Surrogate-model predictions for real and hypothetical materials (not simulated directly):

ML-r2SCAN+rVV10 predicts that MoNi2TeSe2 (#11) has a width of the hyperbolic region of 0.00 eV.
ML-r²SCAN gives LaBiO2S (P3m1) a m_e* (∥ ab) of 0.7 mₑ.